Estimates, from a fitted model

Columns: ML-estimated coefficient of thermal conductivity [W/m·K]; ML-estimated nanoindentation hardness [gigapascals]; ML-estimated highest zone-centre phonon frequency [meV]; ML-estimated polycrystalline shear modulus [gigapascals]
LiSbSCl2: 0.92, 0.65, 48.0, 12.1
Pnma SrZnTiO4: 1.85, 7.2, 97.5, 53
SbN6Se8Br5: 1.10, 0.80, 141, 6.4
Fddd Ga2Rh: 22.1, 5.2, 33.1, 66
POF: 3.65, 2.27, 139, 7.2
CuGa0.05In0.95Te2: 3.81, 1.85, 23.2, 19.9
Sr(HO)2: 8.1, 2.54, 489, 19.6
K2Ni3O4: 4.56, 3.94, 82.9, 25.4
Ge0.47Si0.53O2: 7.7, 9.7, 134, 36.8
Nd2SiS5: 1.36, 3.69, 66.1, 32.3
Pb0.91Ca0.09TiO3: 2.23, 5.0, 95.3, 46.8
Ca2MnZrS5: 1.44, 2.78, 46.8, 33.6
Cs3Bi2I6Br3: 0.201, 0.481, 21.1, 6.8
GeTe3As: 0.82, 1.28, 36.1, 15.9
Sr3Ho4O9: 2.10, 6.9, 82.4, 61
Si2TeO5: 4.28, 7.5, 132, 34.3